| formula | space group | case | theory | result |
|---|---|---|---|---|
| RbDyRu2O8 | C2/m | - | ML-r²SCAN+U | hole effective mass m_p* 11 m₀ |
| BaCsTeF | P4/nmm | - | ML-HSE06 with spin-orbit coupling where it matters, averaged at 300 K, over all directions | average hole effective mass (HSE06) 1.2 m₀ |
| C₄H₁₈B₁₀N₂ | C2/c | - | ML-r²SCAN+rVV10 | hole effective mass m_p* 9 m₀ |
| CsKNpO₄ | P3m1 | - | ML-r²SCAN | hole effective mass m_p* 25 m₀ |
| Ba₃PtS₇ | Imm2 | - | ML-r²SCAN+rVV10 | hole effective mass m_p* 1.9 m₀ |
| Fr(AsO₃)₂AsO₂ | P3₂21 | - | ML-r²SCAN+rVV10 | hole effective mass m_p* 6 m₀ |
| BeCo2O4 | Pnma | - | ML-r²SCAN+U | hole effective mass m_p* 5 m₀ |
| Ca₃SbAs | Pmmn | - | ML-r²SCAN+rVV10 | hole effective mass m_p* 0.5 m₀ |
| FrRb₂Au₃ | R-3 | - | ML-r²SCAN | hole effective mass m_p* 0.5 m₀ |
| RaSr3La4Br20 | C2/c | - | ML-r²SCAN+rVV10 | hole effective mass m_p* 4 m₀ |
| TlNi(BO₃)₂ | I4/mmm | - | ML-r²SCAN+U | hole effective mass m_p* 1.4 m₀ |
| K2TlCl5 | Pnma | - | ML-r²SCAN+rVV10 | hole effective mass m_p* 5 m₀ |
| KUAsO₄ | Imma | - | ML-r²SCAN+U | hole effective mass m_p* 10 m₀ |
| C₁₂H₂₄MnN₁₀O₈ | P-1 | - | ML-r²SCAN+rVV10 | hole effective mass m_p* 20 m₀ |
| Tl₂Sb₄I₃Cl₃ | P1 | - | ML-r²SCAN+rVV10 | hole effective mass m_p* 0.4 m₀ |
| RuAs₃O₉ | P-1 | - | ML-r²SCAN | hole effective mass m_p* 9 m₀ |
| C₆H₁₄Cl₂MnN₂O₄ | P2₁ | - | ML-r²SCAN+rVV10 | hole effective mass m_p* 22 m₀ |
| Mg₄InNS₄ | Cmc2₁ | carriers: holes | ML-HSE06 with spin-orbit coupling where it matters, averaged at 300 K, over all directions | average hole effective mass (HSE06) 2.3 m₀ |
| Mg8N4S | F-43m | - | ML-r²SCAN+rVV10 | hole effective mass m_p* 1.8 m₀ |
| C₁₆H₁₇PNi₂W | P2₁ | - | ML-r²SCAN+rVV10 | hole effective mass m_p* 8 m₀ |
| C10H8N6Se2Ba | Cmce | - | ML-r²SCAN+rVV10 | hole effective mass m_p* 4 m₀ |
| SrGa₆CuO₁₂ | P4mm | - | ML-r²SCAN | hole effective mass m_p* 5 m₀ |
| BaSiSe2S | Pnma | - | ML-r²SCAN+rVV10 | hole effective mass m_p* 1.2 m₀ |
| Na₂NpGeTe₄ | P2/m | - | ML-r²SCAN+rVV10 | hole effective mass m_p* 0.8 m₀ |
| GeSi₅C₆ | P3m1 | - | ML-r²SCAN+rVV10 | hole effective mass m_p* 0.9 m₀ |
| K2MgBr2Cl2 | I4/mmm | - | ML-r²SCAN+rVV10 | hole effective mass m_p* 2.7 m₀ |
| Sr₈In₈O₂₁ | P1 | - | ML-r²SCAN+U | hole effective mass m_p* 2.8 m₀ |
| MgCO₃·5H₂O | P1 | - | ML-r²SCAN+rVV10 | hole effective mass m_p* 15 m₀ |
| Cs8K5Eu3Be3F28 | P1 | - | ML-r²SCAN | hole effective mass m_p* 48 m₀ |
| Sn₃H₁₂I₁₂O₃ | P-1 | - | ML-r²SCAN+rVV10 | hole effective mass m_p* 1.1 m₀ |
| Pa₂MnBiP₂S₁₄ | P6₃ | - | ML-r²SCAN+rVV10 | hole effective mass m_p* 4 m₀ |
| Na₂CdS₂ | I4₁/amd | - | ML-r²SCAN+rVV10 | hole effective mass m_p* 1.5 m₀ |